Compound  Theory  Valence offset (film less substrate) [eV]
Ca₂Ge (100) deposited on Ca₄Bi₂O (001)  ML-r2SCAN+rVV10 with HSE06 band edges  0.14